Estimates, from a fitted model

# ML-estimated atomic volume [Å³ per atom]; ML-estimated linear expansion coefficient [10⁻⁶/K]
Ru2C6SO6, 17.3 17.4
Cl4Cr10H5O2, 12.4 15.4
CsGaP3HS10 (C2, #5), 25 20.1
KSr2Ta3O10, 14.2 10.0
C5H9NaO12Pt2, 11.1 24.3
V6Co4Cu3O24, 12.1 6.7
Sn0.92Mg0.08O2, 11.7 4.4
GaO4Br2, 17.2 25.1
Mg2FeBiAs2O10, 12.4 7.3
Y2CdSe2O2, 20 8.7
PrRbH2SC2O9, 12.8 23.8
LaIrIn2, 23 12.8
RbH2S0.92Hf0.08NO3 (Pbca), 13.6 30.6
SnSc2Se4, 25 13.1
Ba3Ga2Si2, 31 15.1
EuTlNi2, 19.4 17.3